# Learned estimates of DFT results

InBi on ZnO(10-10) | ML-DFT-r2SCAN | energy per unit interface area: 0.8 J m-2
tantalum niobium germanium oxide glass (Nb/(Ta+Nb+Ge) = 0.18, Ge/(Ta+Nb+Ge) = 0.13) | ML-r2SCAN+rVV10 (remark: a learned potential made the glass) | ρ: 6.4 g/cm³
Ir2Si on CdZnTe2(001) | ML-r2SCAN with HSE06 band edges (remark: this method failed a lab check) | n-type SBH: 0.8 eV
TiSiC<sub>2</sub> (P3m1), C<sub>Ti</sub> | ML-r2SCAN with HSE06 band edges (remark: further charges may be stable) | transition level ε(0/+1) measured from the VBM: 0.6 eV